According to ML-r2SCAN+rVV10, a cubic CoGa(110)/cubic CoSi(100) stack has a contact potential of 0.40 eV.